Surrogate-model predictions

## monoclinic HfO2, substitutional Nb on the Hf sublattice paired with substitutional Se on the O sublattice
surrogate HSE06 results
energy gain upon Nb_Hf(+1) + Se_O(+6) → Nb_Hf–Se_O(+7): -1.13 eV

## α-Al2O3, nearest-neighbour configuration of Co at an interstitial site and substitutional Y on the Al site
ML-predicted HSE06 results
stabilization energy of the pair in Y_Al(0) + Co_i(+3) → Y_Al–Co_i(+3): 0.31 eV

## Si (Fd-3m), Si-site In with an adjacent Si vacancy in the +1 charge state, diamond-cubic
ML-HSE06 results
migration barrier: 2.23 eV